Estimated by a model fitted to DFT

| Formula | Theory | Remark | Work of separation [J m-2] |
|---|---|---|---|
| cubic TaN(100)/CuBSe2(110) stack | ML-predicted r2SCAN+rVV10 | this method failed a lab check: work of separation | 1.11 |
| NbO(110) (niobium monoxide structure) covered by Ba(110) | ML-predicted r2SCAN+rVV10 | this method has passed no lab check, and failed one on pairs that react | 1.82 |
| YMg(111)/Cd(0001) stack | ML-predicted r2SCAN+rVV10 | - | 1.89 |
| Cmcm ZrSi2(001) on Fm-3m CeO2(110) | ML-predicted r2SCAN+rVV10 | this method failed a lab check: work of separation | 1.67 |
| F-43m BP(110) on Pnma LaGaO3(100) | ML-predicted r2SCAN+rVV10 | - | 2 |
| HfMo2(111)/TmTl(111) stack | ML-predicted r2SCAN+rVV10 | - | 3.73 |
| Cu3Sn(001)/NdPt2(100) stack | ML-predicted r2SCAN+rVV10 | - | 2.57 |
| Fm-3m Ag(111) on Cmc21 Si2N2O(010) | ML-predicted r2SCAN+rVV10 | this method failed a lab check: work of separation | 1.15 |